Estimates only: a machine-learned model predicted what each named method would give, and no value below is a calculation or measurement. Some random noise has been added.

The entry for Cu$_3$Au(111)/VB(101) (CrB type) with B impurities at 7.4e14 cm⁻² between film and substrate (remark: not checked against measurements) records the surrogate r2SCAN relaxed separation work (lower of the values for leaving the impurity on the film or on the substrate) as about 2.8 J m-2.
The table lists the surrogate r2SCAN interfacial work of separation for the Ag(001)/PtCoO$_2$(01$\bar{1}$2) (delafossite type) stack with Cl at an areal density of 4.6 nm^-2 between the layers (remark: not checked against measurements) as 0.4 J m-2.
Method: surrogate r2SCAN; property: impurity-modified work of separation; structure: Au(001)/W$_2$B(101) (CuAl2 type) with Si at a dose of 4.3e14 cm^-2 between film and substrate (remark: not checked against measurements); value: 1.83 J m-2.
For reference, the surrogate r2SCAN film-substrate work of separation (including relaxation, with the impurity remaining on the surface where it is more stable) for the Tl(0001)-on-MoSi$_2$(001) (molybdenum disilicide type) interface carrying a sheet density of 6.8e14 C atoms per cm² (remark: not checked against measurements) is about 0.7 J m-2.
Question: For chromium at an interstitial site paired with aluminum at an interstitial site (Cr(i)–Al(i)) in quartz-type germania, what is the binding energy of the complex (positive means attraction) for neutral pair from neutral constituents in surrogate HSE06? Answer: 1.53 eV.
The value we adopt for the surrogate HSE06 association energy (neutral pair from neutral constituents, positive = bound) of In on Ge's site next to interstitial Cu in diamond-cubic Ge (Fd-3m) is about 1.2 eV.
We report the surrogate HSE06 E_b for neutral defects (positive means attraction) for C on N's site next to Se on N's site in wurtzite GaN (P63mc) as 3.1 eV.
Modelling the Sb_O–Y_Ga complex in beta-Ga2O3 (C2/m, no. 12) with surrogate HSE06, one finds that the Eb for neutral defects (positive means attraction) is -0.9 eV.
The E_b (neutral pair from neutral constituents, positive means attraction) obtained with surrogate HSE06 for hafnium in an interstitial position neighboring palladium in an interstitial position in Si is about 1.41 eV.
For Te on As's site next to interstitial Cr in zinc-blende AlAs (F-43m), the association energy (energy cost of separating the pair) for neutral pair from neutral constituents expected from surrogate HSE06 is 0.4 eV.
The entry for one N atom in place of a host Si atom at an interface site in the V$_3$Si/SiGe(100) stack (remark: an idealized interface) records the surrogate r2SCAN segregation energy (minimum dopant energy over interface sites minus its energy within the semiconductor) as -3.9 eV.
